Surrogate-model predictions

Within surrogate HSE06, Ge migration by the vacancy mechanism in CaF2 (Fm-3m) (fluorite-type, on Ca's site, paired with a vacancy of Ca, charge 0) is found to have a migration barrier of 1.94 eV.
Within surrogate r²SCAN, copper diffusing interstitially in bixbyite Y2O3 (+2 charge state) is found to have a migration barrier of 0.87 eV.
Within ML-estimated r²SCAN, V_O-mediated S_O diffusion in bixbyite Sc2O3 (+2 charge state) is found to have a migration barrier of 1.94 eV.
Within surrogate r²SCAN, V_Ir-mediated O_Ir diffusion in Ir is found to have a migration barrier of 1.55 eV.